Estimated by a model fitted to DFT

| crystal | space group | case | method | remark | ε(-1/-3) above the valence band maximum [eV] |
|---|---|---|---|---|---|
| o-HfO2 | Pca21 | nearest-neighbor pair of a sodium interstitial and a Sr_Hf substitution | ML-estimated HSE06 | shallow levels aren't counted | 5.79 |